Surrogate-model predictions

4H-SiC, Bi on C moving with a neighbouring V_C, q = +1
functional: ML-HSE06
energy barrier for diffusion (excluding formation): 6.13 eV

InP [F-43m], I migration by the vacancy mechanism, zinc-blende, on P's site, paired with a vacancy of P, charge +3
functional: surrogate HSE06
migration barrier: 2.51 eV

BAs [F-43m], I_i in the +1 charge state, zinc-blende
functional: estimated r2SCAN
activation energy for migration: 1.88 eV

θ-Al2O3, Ta atom at an interstitial site in the +2 charge state
functional: ML-HSE06
diffusion barrier: 1.47 eV

rock-salt TiC, He_i
functional: surrogate r2SCAN
rate-limiting migration barrier: 1.37 eV

monoclinic HfO2, Ru_i with charge +1
functional: ML-estimated r2SCAN
migration barrier: 3.11 eV

ZnTe, Pd interstitial in the 0 charge state, zinc-blende
functional: ML-estimated r2SCAN
diffusion barrier: 0.34 eV

La2O3 [P-3m1], diffusing Cl interstitials [+1], hexagonal
functional: ML-estimated HSE06
diffusion barrier: 1.3 eV

CdTe [F-43m], Se_Te–V_Te pair [+1], zinc-blende
functional: ML-estimated r2SCAN
migration barrier: 1.44 eV

fcc Ag, O_Ag-V_Ag pair
functional: estimated r2SCAN
migration enthalpy: 0.68 eV

ZrO2, Al in interstitial configuration with charge +1, monoclinic
functional: surrogate r2SCAN
diffusion barrier: 2.44 eV

GaN [P63mc], Ni(Ga) diffusing via V(Ga) [-3], wurtzite
functional: ML-estimated r2SCAN
rate-limiting migration barrier: 1.99 eV

AlAs [F-43m], Ta migration by the interstitial mechanism, zinc-blende, charge +2
functional: ML-predicted HSE06
kinetic barrier to long-range diffusion: 1.95 eV

zinc-blende GaSb, S atom at an interstitial site in the +2 charge state
functional: ML-predicted r2SCAN
energy barrier for diffusion (excluding formation): 0.97 eV

Sc2O3 [Ia-3], sulfur hopping via vacancies, bixbyite, on O's site, paired with a vacancy of O, charge 0
functional: ML-estimated r2SCAN
kinetic barrier to long-range diffusion: 2.84 eV

HfSiO4, interstitial Mo atom in charge state +3, zircon-type
functional: ML-r2SCAN
diffusion barrier: 0.99 eV